Properties predicted by machine learning (not first-principles results).

| Crystal | Functional | ρ [g/cm3] |
|---|---|---|
| (Al<sub>2</sub>O<sub>3</sub>)<sub>0.295</sub>(GeO<sub>2</sub>)<sub>0.45</sub>(Y<sub>2</sub>O<sub>3</sub>)<sub>0.171</sub>(Ta<sub>2</sub>O<sub>5</sub>)<sub>0.085</sub> glass | an ML model of a learned potential | 4.37 |